Estimates, from a fitted model

# ML-estimated a lattice parameter [Å]; ML-estimated modulus of compression [GPa]; ML-estimated thermal conductivity [W/(m K)]; ML-estimated thermal expansion coefficient α [10⁻⁶/K]; ML-estimated temperature of fusion [K]
LaV3S4 (space group Pm-3n, no. 223) 6.59 90 2.87 13.0 1903
Tl2Ge(AsS3)2 (space group P-3) 7.83 22 0.68 19.3 705
HoCr4Ga8 (space group I4/mmm, no. 139) 7.40 100 6.2 14.5 1344
Pb0.525Sr0.51Zr0.475Ti0.49O3 (space group Pm-3m, no. 221) 3.870 130 2.15 9.2 1830
AgGa(HO)4 (space group P-43m, no. 215) 7.33 48 1.68 15.8 670
Co7B3 (space group P63mc, no. 186) 6.71 250 21.7 11.0 1534
Cs3Rh2Br9 (space group R-3c, no. 167) 10.29 11 0.493 39.9 806
MgB1.66C0.34 (space group P6/mmm, no. 191) 3.279 140 54 6.9 1974